ML-r2SCAN predicts that Sr3MgNb2O9 [P-3m1] has an elastic shear modulus of 92 GPa.
ML-r2SCAN+rVV10 gives ordered Y2Se1.5S1.5 [Cmcm] an elastic shear modulus of 30.6 GPa.